Estimated by a model fitted to DFT

{"compound": "CoSn (0001) (P6/mmm) on AlN (10-10) (P63mc)", "method": "ML-predicted r2SCAN+rVV10", "remark": "this method failed a lab check: work of separation", "separation work [J m⁻²]": 2.1}
{"compound": "P63/mmc GaS(0001) on Fm-3m Rb2TeCl6(111)", "method": "ML-predicted r2SCAN+rVV10", "separation work [J m⁻²]": 0.22}
{"compound": "film of Cu (111) on Mo-terminated MoB2 (0001)", "method": "ML-predicted r2SCAN+rVV10", "remark": "this method has passed no lab check, and failed one on pairs that react", "ideal work of separation (W_sep) [J m⁻²]": 3.97}
{"compound": "Pnnm PtGe2(110) on Pa-3 PdAs2(110)", "method": "ML-predicted r2SCAN+rVV10", "separation work [J m⁻²]": 1.93}
{"compound": "Pm-3n W(110) on P4/mcc NbTe4(100)", "method": "ML-predicted r2SCAN+rVV10", "separation work [J m⁻²]": 2.32}
{"compound": "Pm-3m LaPd3(111) on P6/mmm ThNi2(10-11)", "method": "ML-predicted r2SCAN+rVV10", "separation work [J m⁻²]": 2.66}
{"compound": "film of Ce (111) on B-terminated ScB2 (11−21)", "method": "ML-predicted r2SCAN+rVV10", "remark": "this method has passed no lab check, and failed one on pairs that react", "ideal work of separation (W_sep) [J m⁻²]": 4.02}
{"compound": "LaBi (100) (Fm-3m) on InI (010) (Cmcm)", "method": "ML-predicted r2SCAN+rVV10", "remark": "this method failed a lab check: work of separation", "separation work [J m⁻²]": 0.66}
{"compound": "Rh (111) (Fm-3m) on Mo3Si (100) (Pm-3n)", "method": "ML-predicted r2SCAN+rVV10", "separation work [J m⁻²]": 4.96}
{"compound": "CrO2 (110) (P42/mnm) on Mo2GaC (10-12) (P63/mmc)", "method": "ML-predicted r2SCAN+rVV10", "separation work [J m⁻²]": 2.42}
{"compound": "YB4 (001) (P4/mbm) on TiSi2 (010) (Cmcm)", "method": "ML-predicted r2SCAN+rVV10", "separation work [J m⁻²]": 3.76}
{"compound": "Fm-3m Pd(110) on P-43m Cu3VS4(110)", "method": "ML-predicted r2SCAN+rVV10", "remark": "this method failed a lab check: work of separation", "separation work [J m⁻²]": 2.23}
{"compound": "PrPt2 (110) (Fd-3m) on CuAlSe2 (110) (I-42d)", "method": "ML-predicted r2SCAN+rVV10", "remark": "this method failed a lab check: work of separation", "separation work [J m⁻²]": 1.62}
{"compound": "RuAl (110) (Pm-3m) on BaHI (001) (P4/nmm)", "method": "ML-predicted r2SCAN+rVV10", "remark": "this method failed a lab check: work of separation", "separation work [J m⁻²]": 0.6}
{"compound": "Al4C3 (0001) (R-3m) on FeGa3 (111) (P42/mnm)", "method": "ML-predicted r2SCAN+rVV10", "separation work [J m⁻²]": 1.24}
{"compound": "Pd3B (001) (Pnma) on YSi2 (001) (I41/amd)", "method": "ML-predicted r2SCAN+rVV10", "separation work [J m⁻²]": 3.2}
{"compound": "NbGa3 (001) (I4/mmm) on YCuS2 (100) (Pnma)", "method": "ML-predicted r2SCAN+rVV10", "remark": "this method failed a lab check: work of separation", "separation work [J m⁻²]": 1.15}
{"compound": "Pmmn Cu3Al(100) on P-6m2 NbN(10-10)", "method": "ML-predicted r2SCAN+rVV10", "separation work [J m⁻²]": 2.02}
{"compound": "P-3m1 AgScSe2(10-14) on C2/m AlNbO4(20-1)", "method": "ML-predicted r2SCAN+rVV10", "separation work [J m⁻²]": 0.71}
{"compound": "RuAl(110) on Mo2B(101) (CuAl2 structure)", "method": "ML-predicted r2SCAN+rVV10", "remark": "this method has passed no lab check, and failed one on pairs that react", "ideal work of separation (W_sep) [J m⁻²]": 4.62}
{"compound": "HfRu (100) (Pm-3m) on ZnS (10-10) (P63mc)", "method": "ML-predicted r2SCAN+rVV10", "remark": "this method failed a lab check: work of separation", "separation work [J m⁻²]": 2.15}
{"compound": "film of Ga (010) on V2C (110)", "method": "ML-predicted r2SCAN+rVV10", "remark": "this method has passed no lab check, and failed one on pairs that react", "ideal work of separation (W_sep) [J m⁻²]": 3.29}
{"compound": "I41/amd Mo2N(001) on Fm-3m CaSe(100)", "method": "ML-predicted r2SCAN+rVV10", "remark": "this method failed a lab check: work of separation", "separation work [J m⁻²]": 1.15}
{"compound": "IrO2 (110) (P42/mnm) on PrOI (001) (P4/nmm)", "method": "ML-predicted r2SCAN+rVV10", "remark": "this method failed a lab check: work of separation", "separation work [J m⁻²]": 0.48}